# Learned estimates of DFT results for possibly hypothetical materials

La4Sc3GaO12 [P21/c] by ML-r2SCAN -> static dielectric constant 29.7
Rh₃TbLa₂(022̄1) surface [R3̄m, No. 166] by ML-r2SCAN -> E_surf 1.16 J/m2
Cd5Se4S [Imm2] by ML-r2SCAN -> high-frequency dielectric constant ε∞ (r2SCAN) 6.34
Sr4BiNbF [Cc] by ML-r2SCAN+rVV10 (remark: without LO-TO splitting) -> highest-frequency Γ mode without LO–TO splitting 269 cm-1